- Mo9O23F8 [P1, No. 1]: ML-r2SCAN+U and HSE06 ionic part of the relative permittivity 9.9
- BeHg2(AsO4)2 [P21/c]: ML-DFT (r2SCAN) ionic part of the relative permittivity 6.0
- Sr3GeS4 [Pmm2]: ML-r2SCAN and r2SCAN+rVV10 ionic part of the relative permittivity 23.4
- K2GePtCl6 [P1, No. 1]: ML-r2SCAN+U+rVV10 and HSE06 ionic part of the relative permittivity 3.75
- Mg3CdS4 [P-43m, No. 215]: ML-r2SCAN and r2SCAN+rVV10 ionic part of the relative permittivity 2.66
- Cd2OSe [Cm]: ML-DFT (r2SCAN) ionic part of the relative permittivity 5.8
- Ni3VCl4 [P-43m]: ML-r2SCAN+U+rVV10 and HSE06 ionic part of the relative permittivity 0.98
- MnRu(SO4)2 [C2/m, No. 12]: ML-r2SCAN and HSE06 ionic part of the relative permittivity 4.7